Estimated by a model fitted to DFT

## B1 MgO, complex of a vacancy on the Mg site and the O vacancy
surrogate HSE06 results
binding energy in the neutral charge state: 7.04 eV